At the ML-r2SCAN+rVV10 level, Cu2Zn5 (001) (P4/mbm, No. 127) shows an electron work function of 4.35 eV.

At the ML-PBEsol level, the (10-12) surface of K5Bi3 (P63/mcm) shows an electron work function of 2.79 eV.

At the ML-r2SCAN level, Ta2MoB2 (100) (P4/mbm, No. 127) shows an electron work function of 4.14 eV.

According to ML-r2SCAN, the (10-10) surface of CaGaIrO6 (P-31c) has an electron work function of 6.07 eV.

According to ML-r2SCAN, the (10-12) surface of Fe3InPt2 (P63/mmc) has an electron work function of 4.33 eV.

At the ML-r2SCAN level, the (010) surface of BaRuIn2 (Cmcm) shows an electron work function of 2.04 eV.

According to ML-r2SCAN, TiNb2 (110) (I4/mmm, No. 139) has an electron work function of 4.53 eV.

At the ML-r2SCAN level, the (001) surface of La3Sn4 (Cmcm) shows an electron work function of 3.56 eV.

According to ML-r2SCAN+rVV10, WNi3 (10-10) (P63/mmc, No. 194) has an electron work function of 5.14 eV.

At the ML-r2SCAN+rVV10 level, Sr8PN2 (001) (C2/m, No. 12) shows an electron work function of 2.92 eV.

At the ML-r2SCAN level, the (111) surface of Zr3Ir (Pnma) shows an electron work function of 3.43 eV.

According to ML-r2SCAN, LaAm2N3 (001) (C2/m, No. 12) has an electron work function of 2.32 eV.